Task: estimate the ML-r²SCAN with HSE06's shift result for glassy GeTeSe (atomic ratio Ge:Te:Se = 49:36:15) (remark: a learned potential made the glass; this method failed a lab check).
Answer: estimated Tauc gap 0.4 eV

Q: What does ML-r²SCAN with HSE06's shift give for glassy Ta–Y–Ti–Al–O (17 at.% Ta, 6.4 at.% Y, 5.5 at.% Ti, 3.2 at.% Al and 67.9 at.% O) (remark: a learned potential made the glass; this method failed a lab check)?
A: The estimated Tauc gap is 4.5 eV.

Task: estimate the ML-r²SCAN with HSE06's shift result for glassy Ti–Bi–Zr–O (14.4 at.% Ti, 11.3 at.% Bi, 9.5 at.% Zr and 64.8 at.% O) (remark: a learned potential made the glass; this method failed a lab check).
Answer: estimated Tauc gap 3.8 eV

Task: estimate the ML-r²SCAN with HSE06's shift result for glassy Ge–Al–Ba–O (23.1 at.% Ge, 9.4 at.% Al, 3.6 at.% Ba and 63.9 at.% O) (remark: a learned potential made the glass; this method failed a lab check).
Answer: estimated Tauc gap 4.7 eV

Task: estimate the ML-r²SCAN with HSE06's shift result for glassy W–Lu–Si–Ti–O (11.2 at.% W, 8.7 at.% Lu, 7.5 at.% Si, 3.7 at.% Ti and 68.9 at.% O) (remark: a learned potential made the glass; this method failed a lab check).
Answer: estimated Tauc gap 4.3 eV

Task: estimate the ML-r²SCAN with HSE06's shift result for glassy Ta–Bi–O (17.8 at.% Ta, 15.1 at.% Bi and 67.1 at.% O) (remark: a learned potential made the glass; this method failed a lab check).
Answer: estimated Tauc gap 4.0 eV

Q: What does ML-r²SCAN with HSE06's shift give for amorphous Ti65Nb26Si9 oxide (remark: a learned potential made the glass; this method failed a lab check)?
A: The estimated Tauc gap is 4.1 eV.

Q: What does ML-r²SCAN with HSE06's shift give for glassy Ca–Si–O (28.8 at.% Ca, 14.2 at.% Si and 57.1 at.% O) (remark: a learned potential made the glass; this method failed a lab check)?
A: The estimated Tauc gap is 5.7 eV.

Q: What does ML-r²SCAN with HSE06's shift give for glassy Nb–Ti–O (24.8 at.% Nb, 4.4 at.% Ti and 70.8 at.% O) (remark: a learned potential made the glass; this method failed a lab check)?
A: The estimated Tauc gap is 4.1 eV.

Q: What does ML-r²SCAN with HSE06's shift give for glassy Al–Hf–Zr–La–O (11.9 at.% Al, 10.1 at.% Hf, 9.4 at.% Zr, 4.7 at.% La and 63.9 at.% O) (remark: a learned potential made the glass; this method failed a lab check)?
A: The estimated Tauc gap is 5.5 eV.

Q: What does ML-r²SCAN with HSE06's shift give for glassy Si–Al–Ca–O (24 at.% Si, 8.6 at.% Al, 3.2 at.% Ca and 64.2 at.% O) (remark: a learned potential made the glass; this method failed a lab check)?
A: The estimated Tauc gap is 6.8 eV.

Task: estimate the ML-r²SCAN with HSE06's shift result for glassy LaSbS (atomic ratio La:Sb:S = 14:42:44) (remark: a learned potential made the glass; this method failed a lab check).
Answer: estimated Tauc gap 1.1 eV

Q: What does ML-r²SCAN with HSE06's shift give for amorphous Hf59Lu41 oxynitride with 33% N (remark: a learned potential made the glass; this method failed a lab check)?
A: The estimated Tauc gap is 3.6 eV.

Task: estimate the ML-r²SCAN with HSE06's shift result for glassy Sn–Si–Ga–O (21.4 at.% Sn, 8.5 at.% Si, 4.1 at.% Ga and 66 at.% O) (remark: a learned potential made the glass; this method failed a lab check).
Answer: estimated Tauc gap 2.9 eV

Task: estimate the ML-r²SCAN with HSE06's shift result for amorphous Ge14Sr47Se39 (remark: a learned potential made the glass; this method failed a lab check).
Answer: estimated Tauc gap 2.0 eV

Q: What does ML-r²SCAN with HSE06's shift give for amorphous Si85Sr11Ba4 oxynitride with 15% N (remark: a learned potential made the glass; this method failed a lab check)?
A: The estimated Tauc gap is 5.8 eV.

Task: estimate the ML-r²SCAN with HSE06's shift result for glassy Ti–Sc–Bi–O (25.2 at.% Ti, 5.2 at.% Sc, 4.5 at.% Bi and 65 at.% O) (remark: a learned potential made the glass; this method failed a lab check).
Answer: estimated Tauc gap 3.9 eV

Task: estimate the ML-r²SCAN with HSE06's shift result for glassy Si–Hf–Bi–O–N (20 at.% Si, 13.4 at.% Hf, 5 at.% Bi, 36.4 at.% O and 25.3 at.% N) (remark: a learned potential made the glass; this method failed a lab check).
Answer: estimated Tauc gap 3.7 eV

Task: estimate the ML-r²SCAN with HSE06's shift result for glassy AgAsPSe (atomic ratio Ag:As:P:Se = 28:22:6:44) (remark: a learned potential made the glass; this method failed a lab check).
Answer: estimated Tauc gap 0.9 eV

Task: estimate the ML-r²SCAN with HSE06's shift result for glassy SiAsTeS (atomic ratio Si:As:Te:S = 36:11:9:44) (remark: a learned potential made the glass; this method failed a lab check).
Answer: estimated Tauc gap 2.2 eV

Task: estimate the ML-r²SCAN with HSE06's shift result for amorphous Ge14P12Se29Te45 (remark: a learned potential made the glass; this method failed a lab check).
Answer: estimated Tauc gap 0.9 eV

Task: estimate the ML-r²SCAN with HSE06's shift result for glassy Ti–Al–Nb–O (27.7 at.% Ti, 4.4 at.% Al, 1.7 at.% Nb and 66.2 at.% O) (remark: a learned potential made the glass; this method failed a lab check).
Answer: estimated Tauc gap 4.0 eV

Task: estimate the ML-r²SCAN with HSE06's shift result for glassy W–Y–O (20.1 at.% W, 7.8 at.% Y and 72.1 at.% O) (remark: a learned potential made the glass; this method failed a lab check).
Answer: estimated Tauc gap 4.3 eV

Task: estimate the ML-r²SCAN with HSE06's shift result for amorphous Ga71C19B10 oxide (remark: a learned potential made the glass; this method failed a lab check).
Answer: estimated Tauc gap 4.2 eV